The ML-estimated band gap of Mg2Se4Si at room temperature is 3.06 eV.
The ML-estimated Debye temperature θ_D of HoHgGe at room temperature is 222 K.
The ML-estimated polycrystalline shear modulus of Bi2Zn3 at room temperature is 17.9 GPa.
The ML-estimated band gap of Br4N at room temperature is 4.33 eV.
The ML-estimated mean atomic volume of CrCs3F10FeI3 at room temperature is 22.9 Å³ per atom.
The ML-estimated band gap of Cs2HfBr6 at room temperature is 4.32 eV.
The ML-estimated Debye temperature θ_D of Eu2GdNi5Pb at room temperature is 174 K.
The ML-estimated ε_0 of Ba2TaGdO6 at room temperature is 38.0.